Predictions of a model fitted to DFT for possibly hypothetical materials.

With ML-r²SCAN+rVV10, we obtain for amorphous Ge$_{31}$Sb$_{21}$Te$_{48}$ (remark: a learned potential made the glass) a Young modulus of 26.5 GPa.

Calculations on Ag migration by the vacancy mechanism in Li9Ag3As4 (space group P-421m) (charge: 3, path: the easiest) with ML-r²SCAN+rVV10 on a learned potential's paths yield a migration barrier of 0.72 eV.